{"compound": "orthorhombic samarium aluminate", "method": "ML-DFT (r2SCAN)", "effective mass (holes) [m0]": 2.21}
{"compound": "ordered LiBa0.5Ca0.5As0.5P0.5", "space_group": "P3m1", "method": "ML-DFT (r2SCAN)", "effective mass (holes) [m0]": 0.55}